formula, space group, case, method, surface energy [J/m²]
In₂NbAl₃N₂(0001) surface, P3m1, -, ML-PBEsol, 0.65
SrGe (strontium monogermanide), Cmcm, (100) face, ML-r²SCAN, 0.75
V3AlFe8, P4/mmm, (100) surface, ML-LDA, 3.13
Cr₄MnMgSe₈(100) surface, P2₁, -, ML-r²SCAN, 0.54
ScAg₂BaSe₄(001) surface, I222, -, ML-r2SCAN+rVV10, 0.49
PdGe, P63/mmc, (21-30) surface, ML-r²SCAN, 1.07
W₂O₃I₄(111) surface, C2/m, -, ML-r²SCAN, 0.09
Ga₈Pt₃Lu₃(012) surface, Immm, -, ML-r²SCAN, 1.29